Estimates, from a fitted model

For each compound: ML-estimated enthalpy of formation ΔH_f [eV per atom]; ML-estimated Debye θ [K]
La-Rh compound La3Rh, -0.47 139
sodium ytterbium tantalum oxide NaYbTa4O12, -3.21 423
Ag-Pt compound Ag9Pt, -0.03 233
Br3 Cl1 Hg1 Mn1 Rb1, -1.30 121
O4 S1 Tm1, -2.73 390
Sc-Ir compound ScIr3, -0.62 324
Ca2 S7 Sb2, -0.96 252
Mn1 O4 Te1, -1.54 431
C1 Cr4 O4, -1.71 533
Ga-Cu compound GaCu [P4/mmm, #123], -0.13 341
potassium niobium chloride K2NbCl6, -1.91 176
Ge2 I1, -0.14 188
CoCl3 [R-3], -0.86 242
V-Ni compound VNi7, -0.10 464
potassium hafnium oxide K2HfO3, -2.83 316
LiZn2O2, -1.74 471
Zr5Bi3, -0.58 198
Ti-Co compound Ti3Co4, -0.34 400
ytterbium silicide YbSi2, -0.55 355
H1 N1 Sr1, -0.76 332
rubidium molybdenum nitride Rb3MoN3, -0.46 208
BaCa(RuO3)2, -2.06 407
lithium indium selenide Li5InSe4, -1.24 273
sodium cobalt iron oxide Na0.75Co0.97Fe0.03O2, -1.50 437
sodium zinc nitride NaZnN, -0.23 461
Ca-Rh compound Ca5Rh3, -0.35 239
dysprosium hydride DyH3, -0.63 428
molybdenum selenide MoSe3, -0.49 208
Ag3 As1 Rb2 S7 Zr1, -0.84 205
B1 F6 Na3, -3.13 378
lithium tin iodide Li2SnI6 [P2_1/c, #14], -0.84 126
Sn5I6O2, -0.78 127